Machine-learning estimates, not calculations

| Compound | Case | Functional | Result |
|---|---|---|---|
| 4H-SiC | Be–O defect pair (Be_C–Oᵢ) | ML-estimated HSE06 | binding energy E_b for Be_C• + Oᵢ• -> (Be_C–Oᵢ)•• (isolated defects minus complex) 3.11 eV |
| m-HfO₂ | Y–vacancy defect pair (YHf–VHf) | ML-HSE06 | binding energy E_b for Y_Hf′ + Vac_Hf′′′′ -> (Y_Hf–Vac_Hf)′′′′′ (isolated defects minus complex) -0.62 eV |